{"formula": "ScIr on ZnS(110)", "xc": "ML-r²SCAN with HSE06 band edges", "remark": "this method failed a lab check", "electron barrier [eV]": 1.1}
{"formula": "Al2GaLa4Ni3Si5(021) surface", "sg": "Ibam", "xc": "ML-r2SCAN meta-GGA", "work function [eV]": 3.6}